# Neural-network predictions for known or invented materials (not first-principles results)

We ran ML-r2SCAN on glassy hafnium magnesium silicon oxynitride (Hf0.54Mg0.34Si0.12O1.27N0.26) (remark: a learned potential made the glass) and found that its ε(0) is 15.9.